Surrogate-model predictions

a CuPd(110) coating on corundum-structured In₂O₃(0001) was studied in ML-estimated r²SCAN+rVV10 (remark: this method failed a lab check: a work of adhesion's change between two substrates), where its work of separation equals 1.58 J m⁻².